These calculated values have been blurred a little, so none is exact.

In this work, the transition level above valence band (+1/-3) for a N–vacancy defect pair (N_O–V_La) in rhombohedral perovskite AlLaO3 at the approximate DFT-HSE06 level is about 2.13 eV.
Approximate DFT-HSE06 transition level above valence band (-1/-2) for an O–Ti defect pair (O_N–Ti_Al) in wurtzite AlN (remark: at or just beyond a band edge in HSE06): about 5.7 eV.
Using approximate DFT-r2SCAN, we find that the transition level above valence band (+1/-1) for a Ba–H defect pair (Ba_Hf–H_i) in baddeleyite-type HfO2 (remark: the host may rearrange around Ba_Hf–H_i(+1)) is about 0.51 eV.
When a Sn–vacancy defect pair (Sn_Ga–V_As) in zinc-blende AsGa (F-43m) (remark: Sn_Ga–v_As(-1) can rearrange into a lower defect; Sn_Ga–v_As can rearrange into a lower defect) is treated with approximate DFT-HSE06, the transition level above valence band (0/-1) is 0.43 eV.
If you need the transition level above valence band (+1/0) for a F–vacancy defect pair (F_O–V_O) in bromellite (BeO), approximate PBE0 gives 8.01 eV.
Within the approximate DFT-HSE06 approximation, the transition level above valence band (0/-1) for a Hf–N defect pair (Hf_Al–N_O) in θ-Al2O3 (C2/m) takes the value about 6.0 eV.
At the approximate DFT-r2SCAN level, the transition level above valence band (+4/+3) for a B–N defect pair (B_Si–N_O) in zircon-type HfO4Si (remark: B_Si–N_O(+4) has rearranged away from the named sites) is -0.03 eV.
With approximate DFT-r2SCAN, the transition level above valence band (+1/0) for an Al–Sb defect pair (Al_Sn–Sb_Sn) in rutile O2Sn (P42/mnm) is about -0.60 eV.
For a C–C defect pair (C_O–C_Si) in quartz (O2Si) (P3221) (remark: C_O–C_Si(-2) has rearranged away from the named sites), we find the approximate DFT-r2SCAN transition level above valence band (0/-2) to be about 5.11 eV.
